Approximate values: calculated results with some random noise added.

Within approximate DFT (r2SCAN), the binding energy (positive if they attract) (Al_Zn(+1) + v_O(0) → Al_Zn–v_O(+1)) for an Al–vacancy defect pair (Al_{Zn}–V_{O}) in InGaZnO4 (P2/m, ordered alloy structure) comes to -0.3 eV.
Within the approximate DFT (r2SCAN) approximation, the top of the highest hop in which the guest moves for Si migration by the vacancy mechanism in Rh (Fm-3m, fcc, on Rh's site, paired with a vacancy of Rh) takes the value about 1.00 eV.
The approximate LDA (Quantum ESPRESSO, on a learned potential's structure) number for the segregation energy per defect of a Σ = 5 (210) coincidence-site-lattice boundary in Cu with S occupying interstitial void 1 in a 2-fold cell is about -0.7 eV.
[approximate PBE0] The transition level above valence band (+2/+1) for a Zr–vacancy defect pair (Zr_{Al}–V_{Al}) in 2H-AlN is about 0.36 eV.
The approximate DFT (r2SCAN) binding energy (positive if they attract) (Cd_Ga(-1) + v_P(-1) → Cd_Ga–v_P(-2)) for Cd on Ga's site next to a vacancy of P in zinc-blende GaP (F-43m) (remark: v_P can rearrange into a lower defect) is 0.56 eV.
Approximate r2SCAN with HSE06 band edges hole barrier for Ca2In on ZnO(10-10) (remark: this method failed its lab check): about 2.59 eV.
The approximate hybrid DFT (HSE06) data give the transition level below conduction band (+2/+1) for O on F's site next to interstitial H in CaF2 (Fm-3m) as 8.36 eV.
Approximate PBE0 binding energy (positive if they attract) (F_O(+1) + Si_Hf(0) → F_O–Si_Hf(+1)) for a F–Si defect pair (F_{O}–Si_{Hf}) in baddeleyite-type HfO2: about 0.5 eV.
The electron barrier for the interface between NbIr and α-Ga2O3 (0001) (remark: this method failed its lab check), according to approximate r2SCAN with HSE06 band edges, is about -0.1 eV.
Using approximate r2SCAN+rVV10, we find that the work of separation for Fm-3m ZrC(100) on P42/mnm TaO2(100) is about 1.63 J/m².
The approximate r2SCAN+rVV10 with HSE06 band edges data give the hole barrier for cubic SrPd2 (110)/cubic ZnSe (110) (remark: this method failed a lab check: a barrier's change between two metals on one substrate) as about 0.95 eV.
With approximate r2SCAN with HSE06 band edges, the hole barrier for a crystalline WZrN2 gate electrode on a-ZrO2, interfacial oxygen 7 nm⁻² (remark: a learned potential made the glass; doubtful) is about 3.08 eV.
The predicted hole barrier from the lower sheet into the upper for 1L-PtSSe/1L-MoSe2 (remark: this method failed a lab check: barrier for holes), using approximate r2SCAN+rVV10 with HSE06 band edges, is 0.5 eV.
Using approximate r2SCAN (Ansatz, on a learned potential's structure, mesh ang: 32), we find that the segregation energy per defect for a Σ17(410) boundary in copper missing its loosely packed atom is -0.3 eV.
